Output of a DFT surrogate for materials that may not exist:

K2LiAlAs2 [#72] by ML-r2SCAN+rVV10 → electron density of states mass 0.4 m_e
SrCuMnTe3 [#11] by ML-r²SCAN → magnetisation 0.27 T
Tl2YScTe4 [#166] by ML-r2SCAN+rVV10 shifted to the HSE06 gap → estimated onset above band gap 1.29 eV
C5H6Br2Ir5 [C2] by ML-r2SCAN+rVV10 shifted to the HSE06 gap → refractive index at 589 nm 3.1